1. tetragonal SnHf3O8 (space group I-42m, no. 121): ML-r2SCAN meta-GGA electronic permittivity 4.67
2. orthorhombic Ga2MgGeN4 (space group Pmn21, no. 31): ML-r2SCAN meta-GGA electronic permittivity 5.01
3. rhombohedral AlSbTe3 (space group R3m, no. 160): ML-r2SCAN meta-GGA electronic permittivity by r2SCAN 16.9
4. monoclinic SnOHBr (space group P21/c, no. 14): ML-HSE06 hybrid DFT electronic permittivity 4.55
5. orthorhombic TcTi2O6 (space group Imm2, no. 44): ML-r2SCAN meta-GGA electronic permittivity by r2SCAN 7.73
6. monoclinic Cd3CuO4 (space group C2/m, no. 12): ML-r²SCAN+U and HSE06 electronic permittivity 5.17
7. orthorhombic Mo3Mg3Ca3Sr7O22 (space group Fdd2, no. 43): ML-r²SCANh electronic permittivity 3.93
8. tetragonal ordered Na0.5Li0.5ZnAs (space group I-42d, no. 122): ML-HSE06+D3 electronic permittivity 9.8
9. orthorhombic NiMg7Bi2O11 (space group Aem2, no. 39): ML-r²SCAN+U electronic permittivity 4.41
10. monoclinic GaNiBaF7 (space group P21/c, no. 14): ML-HSE06 hybrid DFT electronic permittivity 2.32
11. triclinic C16H7CuN9 (space group P-1, no. 2): ML-r²SCAN and r²SCAN+rVV10 electronic permittivity 3.11
12. Zn3Rh2TiO8 (space group Cmc21): ML-HSE06 hybrid DFT electronic permittivity 5.29